Machine-learning estimates, not calculations

According to ML-estimated HSE06 hybrid DFT, a pair made of interstitial Ni and substitutional Au in diamond cubic silicon in Fd-3m, cubic (remark: shallow levels aren't counted) has a transition level above valence band (+1/0) of 0.2 eV.
According to ML-r2SCAN meta-GGA, B diffusing interstitially in orthorhombic disilicon dinitride oxide (charge state +1) has a migration barrier of 1.36 eV.
According to ML-HSE06 hybrid DFT, N on Te's site next to interstitial Cr in ZnTe in F-43m (remark: shallow levels aren't counted) has a transition level above valence band (+1/0) of 0.61 eV.
According to surrogate HSE06 hybrid DFT, a pair made of Ti substituting for Zr and Nb substituting for Zr in monoclinic zirconia in P21/c, monoclinic has a binding energy (positive if they attract) (between neutral defects) of 0.36 eV.
At the estimated HSE06 hybrid DFT level, a pair made of interstitial vanadium and Ba substituting for Al in alpha-alumina in R-3c, rhombohedral (remark: shallow levels aren't counted) shows a transition level above valence band (-1/-2) of 7.7 eV.
According to ML-estimated HSE06 hybrid DFT, Be on Sn's site next to Hf on Sn's site in rutile SnO2 in P42/mnm has a binding energy (positive if they attract) (between neutral defects) of 0.5 eV.
According to ML-estimated r2SCAN meta-GGA, C migration by the interstitial mechanism in GaAs in F-43m (zinc-blende, charge -2) has a migration barrier of 1.04 eV.
According to ML-HSE06 hybrid DFT, a pair made of Te substituting for Si and As substituting for Si in 4H-silicon carbide (remark: shallow levels aren't counted) has a transition level above valence band (+2/+1) of 1.81 eV.
According to estimated HSE06 hybrid DFT, Cl on N's site next to Cl on N's site in wurtzite AlN in P63mc (remark: shallow levels aren't counted) has a transition level below conduction band (+1/0) of 0.78 eV.
According to surrogate HSE06 hybrid DFT, a pair made of interstitial H and interstitial Cu in rhombohedral lanthanum aluminate in R-3c, rhombohedral has a binding energy (positive if they attract) (Cu_i(+1) + H_i(-1) → Cu_i–H_i(0)) of 0.71 eV.
At the ML-estimated HSE06 hybrid DFT level, a pair made of interstitial Fe and Re substituting for Hf in HfO2 (hafnium oxide) in Pca21, orthorhombic shows a binding energy (positive if they attract) (Re_Hf(-3) + Fe_i(0) → Re_Hf–Fe_i(-3)) of 1.01 eV.
At the estimated HSE06 hybrid DFT level, a pair made of interstitial Cu and Ti substituting for Mg in B1 magnesium oxide shows a binding energy (positive if they attract) (between neutral defects) of 0.83 eV.
At the surrogate HSE06 hybrid DFT level, a pair made of antisite Si on the N sublattice and Fe substituting for Si in β-silicon nitride in P63/m, hexagonal shows a binding energy (positive if they attract) (Fe_Si(+1) + Si_N(+2) → Fe_Si–Si_N(+3)) of 4.08 eV.
At the ML-HSE06 hybrid DFT level, a pair made of Zn substituting for Si and Y substituting for Si in low quartz (silica) (remark: shallow levels aren't counted) shows a transition level above valence band (0/-1) of 2.37 eV.
At the ML-estimated r2SCAN meta-GGA level, Ta diffusing interstitially in zinc-blende aluminum arsenide (charge state +3) shows a migration barrier of 1.75 eV.
At the ML-HSE06 hybrid DFT level, a pair made of interstitial F and Fe substituting for Ti in anatase titanium dioxide shows a binding energy (positive if they attract) (Fe_Ti(+1) + F_i(0) → Fe_Ti–F_i(+1)) of 0.27 eV.
At the estimated HSE06 hybrid DFT level, Sr on In's site next to a vacancy of In in zinc-blende InP in F-43m shows a binding energy (positive if they attract) (Sr_In(-1) + v_In(-2) → Sr_In–v_In(-3)) of -0.09 eV.
According to surrogate r2SCAN meta-GGA, Na migration by the interstitial mechanism in Y2O3 in Ia-3 (bixbyite, charge +1) has a migration barrier of 1.36 eV.
At the surrogate HSE06 hybrid DFT level, a pair made of interstitial Na and Ba substituting for B in cubic boron arsenide in F-43m, cubic (remark: shallow levels aren't counted) shows a transition level above valence band (+2/+1) of 0.15 eV.
According to estimated HSE06 hybrid DFT, a pair made of substitutional Si and substitutional I in diamond (carbon) (remark: shallow levels aren't counted) has a transition level above valence band (+2/+1) of 2.12 eV.
According to surrogate HSE06 hybrid DFT, a pair made of Re substituting for La and Cl substituting for O in hexagonal lanthanum oxide has a binding energy (positive if they attract) (Cl_O(+1) + Re_La(+2) → Cl_O–Re_La(+3)) of 0.33 eV.
According to ML-estimated HSE06 hybrid DFT, Ba on Hf's site next to Sc on Hf's site in HfZrO4 in Pc (an ordered alloy) (remark: shallow levels aren't counted) has a transition level above valence band (0/-1) of 1 eV.
According to ML-estimated HSE06 hybrid DFT, a pair made of interstitial O and Mg substituting for Mo in 2H-molybdenum disulfide in P63/mmc, hexagonal has a binding energy (positive if they attract) (Mg_Mo(-2) + O_i(0) → Mg_Mo–O_i(-2)) of 0.31 eV.
According to ML-HSE06 hybrid DFT, a pair made of interstitial Cu and substitutional Bi in diamond-cubic germanium has a binding energy (positive if they attract) (Bi_Ge(+1) + Cu_i(+1) → Bi_Ge–Cu_i(+2)) of -0.32 eV.
According to estimated HSE06 hybrid DFT, a pair made of Cl substituting for O and As substituting for O in zircon-type hafnium silicate has a binding energy (positive if they attract) (As_O(+1) + Cl_O(+1) → As_O–Cl_O(+2)) of 0.35 eV.
At the ML-HSE06 hybrid DFT level, a pair made of a vacancy on the O sublattice and Y substituting for Zn in wurtzite zinc oxide in P63mc, hexagonal shows a binding energy (positive if they attract) (Fermi level at the valence band's top) of -1.09 eV.
At the ML-predicted HSE06 hybrid DFT level, Ti on W's site next to a vacancy of W in 2H-WSe2 in P63/mmc shows a binding energy (positive if they attract) (Ti_W(-1) + v_W(0) → Ti_W–v_W(-1)) of 0.87 eV.
According to ML-HSE06 hybrid DFT, a pair made of a vacancy on the O sublattice and Mo substituting for Ga in beta-gallium oxide (remark: shallow levels aren't counted) has a transition level above valence band (+1/0) of 3.04 eV.
At the ML-HSE06 hybrid DFT level, Mn diffusing interstitially in bixbyite scandium oxide (charge state +2) shows a migration barrier of 1.14 eV.
According to ML-predicted HSE06 hybrid DFT, a pair made of a vacancy on the Si sublattice and C substituting for O in ZrSiO4 (zirconium silicate) in I41/amd, tetragonal (remark: shallow levels aren't counted) has a transition level above valence band (+5/+4) of 1.13 eV.
At the surrogate HSE06 hybrid DFT level, Re on Ga's site next to a vacancy of Ga in wurtzite GaN in P63mc (remark: shallow levels aren't counted) shows a transition level above valence band (-1/-2) of 2.84 eV.
According to surrogate HSE06 hybrid DFT, Mn diffusing interstitially in zinc-blende cadmium telluride (charge state +1) has a migration barrier of 0.46 eV.